Estimated by a model fitted to DFT

BN [F-43m], Ag on B's site next to Ca on B's site by ML-DFT-HSE06 => binding energy (positive if they attract) (Ag_B(0) + Ca_B(-1) → Ag_B–Ca_B(-1)) 1.26 eV
zinc-blende gallium monophosphide [#216], pair made of a substitutional C impurity at the P site and a substitutional Cd impurity at the Ga site by estimated DFT-HSE06 => binding energy (positive if they attract) (C_P(-1) + Cd_Ga(-1) → C_P–Cd_Ga(-2)) -0.39 eV
ordered Hf<sub>0.5</sub>Zr<sub>0.5</sub>O<sub>2</sub> [#7], pair made of a substitutional S impurity at the O site and H in an interstitial position, atomically ordered alloy by estimated DFT-HSE06 => binding energy (positive if they attract) (Fermi level at the conduction band's bottom) 0.52 eV
carbon (C) [#227], pair made of a substitutional Ga dopant and Cr in an interstitial position by ML-estimated DFT-HSE06 => binding energy (positive if they attract) (Fermi level at the conduction band's bottom) 0.61 eV
diamond-cubic germanium [#227], pair made of a substitutional Zn dopant and O in an interstitial position by estimated DFT-HSE06 => binding energy (positive if they attract) (Fermi level at the valence band's top) 0.21 eV
baddeleyite-type hafnium(IV) oxide, pair made of a substitutional B impurity at the Hf site and a substitutional Te impurity at the O site by ML-estimated DFT-HSE06 => binding energy (positive if they attract) (between neutral defects) 3.69 eV
cubic gallium monoarsenide, pair made of a substitutional Ti impurity at the Ga site and H in an interstitial position by ML-predicted DFT-HSE06 => binding energy (positive if they attract) (Fermi level at the conduction band's bottom) 0.45 eV
wurtzite aluminium nitride [#186], pair made of a substitutional Si impurity at the Al site and Mn in an interstitial position by ML-predicted DFT-HSE06 => binding energy (positive if they attract) (Si_Al(+1) + Mn_i(-1) → Si_Al–Mn_i(0)) 1.06 eV